Machine-learning estimates, not calculations

[surrogate HSE] beta-trisilicon tetranitride [P63/m, no. 176], Li–Mg complex (Li_{Si}–Mg_{Si}): binding energy E_b for Li_{Si}^{3-} + Mg_{Si}^{2-} → (Li_{Si}–Mg_{Si})^{5-} (positive means attraction) = -2.65 eV
[ML-HSE] B4 zinc monoxide, Cl–Ge complex (Cl_{O}–Ge_{Zn}): binding energy E_b for E_F = E_v + E_g/2 (positive means attraction) = -1.36 eV
[surrogate HSE] m-hafnium dioxide, Be–N complex (Be_{Hf}–N_{i}): binding energy E_b for Be_{Hf}^{2-} + N_{i}^{-} → (Be_{Hf}–N_{i})^{3-} (positive means attraction) = 0.3 eV
[ML-predicted HSE] diamond cubic Si [Fd-3m], interstitial Fe next to interstitial N: binding energy E_b for neutral defects (positive means attraction) = 1.46 eV
[ML-HSE] α-aluminium oxide, I–Ti complex (I_{O}–Ti_{Al}): binding energy E_b for I_{O}^{-} + Ti_{Al}^{-} → (I_{O}–Ti_{Al})^{2-} (positive means attraction) = 0.76 eV
[ML-predicted HSE] 4H-SiC [P63mc], B on C's site next to F on C's site: binding energy E_b for B_{C}^{-} + F_{C}^{+} → (B_{C}–F_{C})^{0} (positive means attraction) = 1 eV
[ML-HSE] hafnon (hafnium(IV) silicate), B–Ga complex (B_{Si}–Ga_{Hf}): binding energy E_b for B_{Si}^{0} + Ga_{Hf}^{0} → (B_{Si}–Ga_{Hf})^{0} (positive means attraction) = 1.17 eV
[estimated HSE] wurtzite gallium mononitride [P63mc, no. 186], Cl–Li complex (Cl_{N}–Li_{i}): binding energy E_b for Cl_{N}^{0} + Li_{i}^{+} → (Cl_{N}–Li_{i})^{+} (positive means attraction) = 0.22 eV